## Ag3PbCd2O6 in C2/m
ML-r2SCAN meta-GGA results
remark: without LO-TO splitting
highest Γ-point phonon frequency: 553 cm-1

## amorphous Sc78Ge13Nb9 oxide
ML-r2SCAN+rVV10 results
remark: a learned potential made the glass
E_form: -3.4 eV atom⁻¹

## Ta4B4Pt3Au in P4/m
ML-r2SCAN meta-GGA results
predicted E_gap: 0.0 eV

## C16H12Br2V4O in Fdd2
ML-r2SCAN+rVV10 results
mh*: 15 m_e

## silicon pyrophosphate in P2_1, point defect V_{P}, growth conditions most conducive to defect formation
ML-r2SCAN with HSE06 band edges results
remark: further charges may be stable
formation energy (EF = Eg/2): 5.9 eV

## melt-quenched amorphous (Al2O3)0.305(ZnO)0.34(SnO2)0.241(In2O3)0.113
ML-r2SCAN+rVV10 results
remark: a learned potential made the glass
density (d): 5.0 g/cm³

## ZrSiO4(100) deposited on LiI(110)
ML-r2SCAN+rVV10 with HSE06 band edges results
VBO (ZrSiO4 relative to LiI): -2.7 eV

## SrNb2O6(010) deposited on RbLaO2(10-14)
ML-r2SCAN+rVV10 with HSE06 band edges results
VBO (SrNb2O6 relative to RbLaO2): -1.0 eV

## Sr3Mn2O5 in Immm
ML-r2SCAN+U results
high-frequency dielectric constant ε∞: 4.2

## germanium carbide in R3m, point defect C_{i}
ML-HSE06 hybrid DFT results
remark: further charges may be stable
(+/0) defect level above the top of the valence band: 1.3 eV

## amorphous P0.6Sc0.4O2.1 on 4H-SiC
ML-r2SCAN with hybrid band edges results
remark: a learned potential made the glass; this method failed a lab check
ΔEc (P0.6Sc0.4O2.1 minus 4H-SiC): 3.1 eV

## CaIn4S7 in Pmn2_1, point defect Se_{S}, growth conditions most conducive to defect formation
ML-r2SCAN with HSE06 band edges results
remark: further charges may be stable
formation energy (EF = Eg/2): 0.1 eV

## CoAl(110)/TiO2(110) (rutile type) stack
ML-r2SCAN+rVV10 with HSE06 band edges results
φBn: 0.4 eV

## CrAgAu in Imm2, (015) surface plane
ML-r2SCAN meta-GGA results
specific surface energy: 1.3 J/m^2

## Cs2TiSe3 in Cmcm, (001) surface
ML-r2SCAN meta-GGA results
valence band maximum below the vacuum level: 4.4 eV

## amorphous 93SiO2–7WO3 (mol%)
ML-r2SCAN with HSE06's shift results
remark: a learned potential made the glass; this method failed a lab check
predicted optical band gap Eg from the Tauc plot: 5.6 eV

## melt-quenched amorphous (La2O3)0.364(Al2O3)0.289(SiO2)0.347
ML-r2SCAN meta-GGA results
remark: a learned potential made the glass
E_form: -3.4 eV atom⁻¹

## barium pyroborate in P-1
ML-r2SCAN meta-GGA results
mh*: 6 m_e

## Ba2NpTiO6 in Fm-3m
ML-r2SCAN meta-GGA results
mh*: 6 m_e

## melt-quenched amorphous (BaO)0.964(Y2O3)0.036
ML-r2SCAN+rVV10 results
remark: a learned potential made the glass
density (d): 5.5 g/cm³

## Ca2La2Zn5Ge4Os2 in C2/c
ML-HSE06 hybrid DFT results
predicted E_gap: 0.0 eV

## melt-quenched amorphous Si0.53B0.3Ca0.17O1.372N0.205
ML-r2SCAN meta-GGA results
remark: a learned potential made the glass
εs: 5.9

## Al0.9375Ga0.0625As/In0.125Al0.875As on In0.875Al0.125P(001)
ML-HSE06 + SOC results
remark: this method failed a lab check
CBO (In0.125Al0.875As relative to Al0.9375Ga0.0625As): 0.1 eV

## HfZrZn2Ga in Amm2
ML-r2SCAN meta-GGA results
G-modulus: 77 GPa

## AgMg(110)/B-type pentoxide-type Nb2O5(110) stack
ML-r2SCAN+rVV10 results
remark: this method failed a lab check
work of separation: 1.3 J/m^2

## CsH3P2O6 in P-1
ML-r2SCAN meta-GGA results
mh*: 15 m_e

## VReAs4 in P2_1/m, (001) surface plane
ML-r2SCAN meta-GGA results
workfunction: 5.0 eV

## Zn2Be3O3Te2 in P321
ML-HSE06 hybrid DFT results
predicted E_gap: 1.9 eV

## melt-quenched amorphous (TeO2)0.913(Nb2O5)0.087
ML-r2SCAN with HSE06's shift results
remark: a learned potential made the glass; this method failed a lab check
predicted optical band gap Eg from the Tauc plot: 3.5 eV

## C12H10N2S2 in P2_1
ML-r2SCAN+rVV10 results
conduction-band effective mass: 4 m_e

## iridium diarsenide in P2_1/c, point defect H_{i}
an ML model of the study of a defect (r2SCAN, against HSE06's band edges) results
remark: further charges may be stable
formation energy of the defect with the Fermi level at mid-gap, under growth conditions that favour it: 1.7 eV

## FeAlGe2 in R-3m, interstitial Al (Al_{i}) diffusion, path: the easiest
ML-r2SCAN on a learned potential's paths results
diffusion energy barrier: 0.6 eV